# Learned estimates of DFT results for possibly hypothetical materials (not first-principles results)

With ML-r2SCAN+rVV10, quasi-harmonic to first order, we obtain for Cu2HgGeS4 (I-42m) a mean linear thermal expansion at 300 K by r2SCAN of 10 10⁻⁶/K.
With ML-r2SCAN meta-GGA, we obtain for MgCuAg2F6 (P2_1/c) (remark: without LO-TO splitting) a top optical phonon of 521 cm⁻¹.
Calculations on a (110)-oriented surface of IrY3O (Cmcm) with ML-r2SCAN+rVV10 yield a work function of 3.1 eV.
With ML-r2SCAN+rVV10, we obtain for OY2Si2N5 (P21) an energy of formation of -1.8 eV per atom.
Calculations on FeSrAsO (I-4m2) with ML-HSE06 hybrid DFT yield a predicted band gap of 0.7 eV.
With ML-r2SCAN+rVV10, we obtain for C10H7Cl5Ge (P-1) a mean electron mass of 2.7 electron masses.
With ML-r2SCAN+rVV10 with HSE06 band edges, we obtain for tetragonal NbP(101) on rhombohedral Al2O3(01-12) (remark: this method failed a lab check) an electron barrier of 3.8 eV.
With ML-r2SCAN+rVV10, we obtain for Ca(H2GeO4)2·H2O (P-1) a mean electron mass of 0.5 electron masses.